Approximate values from a learned model for known or invented materials (not calculations).

[ML-r2SCAN] CoTa4Si (P4/nbm, tetragonal): absolute spin polarisation at the Fermi level = 1 %
[ML-r2SCAN] Pt8Pu (I4/mmm, tetragonal): absolute spin polarisation at the Fermi level = 2 %